Surrogate-model predictions

monoclinic HfO2 in P21/c, Cu on Hf's site next to Sr on Hf's site by surrogate HSE06 -> pair binding energy at total charge +1 1.27 eV
diamond cubic Si in Fd-3m, interstitial vanadium (V, which isn't a vacancy) next to interstitial vanadium (V, which isn't a vacancy) by ML-predicted HSE06 (remark: shallow levels aren't counted) -> (+/0) donor level above the valence band 0.73 eV